Properties predicted by machine learning for real and hypothetical materials (not first-principles results).

We ran ML-DFT (r2SCAN) on LaNiB4 [Pmmm] and found that its intraband plasma frequency is 3.31 eV.
We ran ML-r²SCAN+rVV10 on an AlN(11-20)/BaZnF4(010) junction (remark: this method failed a lab check) and found that its separation work is 1.32 J/m^2.